Estimated by a model fitted to DFT

Sn migration by the interstitial mechanism in ZnSe in F-43m (zinc-blende, charge +4) was studied in ML-estimated HSE06, where its migration barrier equals 1.74 eV.
Sb migration by the vacancy mechanism in Ta in Im-3m (bcc, on Ta's site, paired with a vacancy of Ta) was studied in surrogate r2SCAN, where its migration barrier equals 1.02 eV.
Chromium hopping between interstitial positions in 3C-silicon carbide (+2 charge state) was studied in ML-estimated r2SCAN, where its migration barrier equals 3.18 eV.
Within ML-estimated HSE06, N migration by the interstitial mechanism in Al2O3 in R-3c (corundum, charge -1) is found to have a migration barrier of 2.01 eV.
Palladium hopping between interstitial positions in monoclinic hafnia (neutral) was studied in ML-predicted HSE06, where its migration barrier equals 2.35 eV.
Within ML-r2SCAN, Se migration by the interstitial mechanism in BeO in P63mc (wurtzite, charge -2) is found to have a migration barrier of 2.28 eV.
Within surrogate r2SCAN, tantalum hopping between interstitial positions in zinc-blende cadmium telluride (neutral) is found to have a migration barrier of 1.1 eV.
Antimony hopping between interstitial positions in α-quartz germania (-1 charge state) was studied in ML-estimated r2SCAN, where its migration barrier equals 1.16 eV.
Within ML-predicted HSE06, Ti migration by the interstitial mechanism in MgO in Fm-3m (rock-salt, charge +3) is found to have a migration barrier of 1.77 eV.
Within ML-predicted r2SCAN, ruthenium hopping between interstitial positions in rhombohedral yttrium oxyfluoride (+3 charge state) is found to have a migration barrier of 1.84 eV.
Within ML-estimated r2SCAN, vanadium hopping between interstitial positions in bixbyite scandia (+5 charge state) is found to have a migration barrier of 2.16 eV.
Diffusion of nickel-site strontium via nickel vacancies in fcc nickel was studied in ML-r2SCAN, where its migration barrier equals 1.64 eV.